Machine-learning estimates, not calculations

Within ML-r²SCAN+rVV10, the CuAu(101)/Sc-terminated ScB2(0001) (aluminium diboride type) interface (remark: this method has passed no lab check, and failed one on pairs that react) is found to have a reversible work per unit area to separate the interface into two free surfaces of 3.44 J/m2.
La(0001) (P6_3/mmc) on a SrV2O6(001) (Pnma) substrate was studied in ML-r²SCAN+rVV10 (remark: this method failed a lab check: work of separation), where its work per unit area to separate the interface into two free surfaces equals 2.18 J/m2.
NiAl(110) (Pm-3m) on a FeCo(110) (Pm-3m) substrate was studied in ML-r²SCAN+rVV10, where its work per unit area to separate the interface into two free surfaces equals 4.3 J/m2.
Within ML-r²SCAN+rVV10, Fm-3m YN(100) on Fddd RuGa2(001) is found to have a work per unit area to separate the interface into two free surfaces of 1.61 J/m2.
Within ML-r²SCAN+rVV10, C2/m NbSb2(001) on Fm-3m GeTe(110) (remark: this method failed a lab check: work of separation) is found to have a work per unit area to separate the interface into two free surfaces of 1.7 J/m2.
Within ML-r²SCAN+rVV10, Ta5N6(0001) (P6_3/mcm) on an YMg(111) (Pm-3m) substrate is found to have a work per unit area to separate the interface into two free surfaces of 3.68 J/m2.
I4/mmm KrF2(101) on P3121 Te(10-10) was studied in ML-r²SCAN+rVV10, where its work per unit area to separate the interface into two free surfaces equals 1.32 J/m2.
I41/amd MoB(001) on P21/m TiS3(001) was studied in ML-r²SCAN+rVV10 (remark: this method failed a lab check: work of separation), where its work per unit area to separate the interface into two free surfaces equals 1.19 J/m2.
V2C(010) (Pbcn) on a MgAg(100) (Pm-3m) substrate was studied in ML-r²SCAN+rVV10, where its work per unit area to separate the interface into two free surfaces equals 2.52 J/m2.
Within ML-r²SCAN+rVV10, Pt3Te4(0001) (R-3m) on a PdGa(100) (P2_13) substrate is found to have a work per unit area to separate the interface into two free surfaces of 1.07 J/m2.
Within ML-r²SCAN+rVV10, ScSb(100) (Fm-3m) on an YbSi2(10-11) (P6/mmm) substrate is found to have a work per unit area to separate the interface into two free surfaces of 1.06 J/m2.
RuP2(010) (Pnnm) on a Ba2TiSi2O8(100) (P4bm) substrate was studied in ML-r²SCAN+rVV10, where its work per unit area to separate the interface into two free surfaces equals 1.01 J/m2.
K(100) (Im-3m) on a RuSi(100) (P2_13) substrate was studied in ML-r²SCAN+rVV10 (remark: this method failed a lab check: work of separation), where its work per unit area to separate the interface into two free surfaces equals 1.22 J/m2.
Within ML-r²SCAN+rVV10, MoGe2(001) (Pnma) on a TiB2(0001) (P6/mmm) substrate is found to have a work per unit area to separate the interface into two free surfaces of 4.68 J/m2.
Within ML-r²SCAN+rVV10, Pm-3m TmIn3(111) on Fd-3m LaMg2(111) is found to have a work per unit area to separate the interface into two free surfaces of 2.13 J/m2.
Within ML-r²SCAN+rVV10, NbIr(100) (P4/mmm) on an Ag(111) (Fm-3m) substrate is found to have a work per unit area to separate the interface into two free surfaces of 2.91 J/m2.
Within ML-r²SCAN+rVV10, Nb2GaC(0001) (P6_3/mmc) on a ZrS2(0001) (P-3m1) substrate (remark: this method failed a lab check: work of separation) is found to have a work per unit area to separate the interface into two free surfaces of 2.45 J/m2.
Within ML-r²SCAN+rVV10, TiRe(100) (Pm-3m) on an YSb(100) (Fm-3m) substrate is found to have a work per unit area to separate the interface into two free surfaces of 3.58 J/m2.
Within ML-r²SCAN+rVV10, Ge(110) (Fd-3m) on a RbLaO2(10-14) (R-3m) substrate is found to have a work per unit area to separate the interface into two free surfaces of 0.76 J/m2.
Within ML-r²SCAN+rVV10, I41/a CaMoO4(112) on P63mc CdSe(10-10) is found to have a work per unit area to separate the interface into two free surfaces of 0.62 J/m2.
ScB12(111) (Fm-3m) on a CuAu(110) (P4/mmm) substrate was studied in ML-r²SCAN+rVV10, where its work per unit area to separate the interface into two free surfaces equals 3.38 J/m2.
Within ML-r²SCAN+rVV10, P-31m Ta2N(0001) on Fm-3m Rh(111) is found to have a work per unit area to separate the interface into two free surfaces of 6.39 J/m2.
P-3m1 SrMg2As2(10-11) on P42/n Ag4SiO4(111) was studied in ML-r²SCAN+rVV10, where its work per unit area to separate the interface into two free surfaces equals 1.52 J/m2.
NbSe2(0001) (P6_3/mmc) on a LuIr2(110) (Fd-3m) substrate was studied in ML-r²SCAN+rVV10, where its work per unit area to separate the interface into two free surfaces equals 2.09 J/m2.
NbTe4(100) (P4/mcc) on a CdS(10-10) (P6_3mc) substrate was studied in ML-r²SCAN+rVV10 (remark: this method failed a lab check: work of separation), where its work per unit area to separate the interface into two free surfaces equals 0.3 J/m2.
TiSi2(010) (Cmcm) on a NaRhO2(10-14) (R-3m) substrate was studied in ML-r²SCAN+rVV10 (remark: this method failed a lab check: work of separation), where its work per unit area to separate the interface into two free surfaces equals 2.88 J/m2.
NiSi2(110) (Fm-3m) on a LaCuOS(001) (P4/nmm) substrate was studied in ML-r²SCAN+rVV10 (remark: this method failed a lab check: work of separation), where its work per unit area to separate the interface into two free surfaces equals 1.52 J/m2.
Within ML-r²SCAN+rVV10, Nb5N6(0001) (P6_3/mcm) on a KNdTe2(0001) (R-3m) substrate (remark: this method failed a lab check: work of separation) is found to have a work per unit area to separate the interface into two free surfaces of 0.98 J/m2.
Al(111) (Fm-3m) on an Y5Si3(0001) (P6_3/mcm) substrate was studied in ML-r²SCAN+rVV10, where its work per unit area to separate the interface into two free surfaces equals 2.02 J/m2.
Within ML-r²SCAN+rVV10, Li2Te(110) (Fm-3m) on a BaTiO3(110) (P4mm) substrate is found to have a work per unit area to separate the interface into two free surfaces of 0.83 J/m2.
Within ML-r²SCAN+rVV10, NbP(101) (I4_1md) on a GaSe(0001) (P6_3/mmc) substrate (remark: this method failed a lab check: work of separation) is found to have a work per unit area to separate the interface into two free surfaces of 0.39 J/m2.
Within ML-r²SCAN+rVV10, Ir(100) (Fm-3m) on a V2B3(010) (Cmcm) substrate is found to have a work per unit area to separate the interface into two free surfaces of 6.09 J/m2.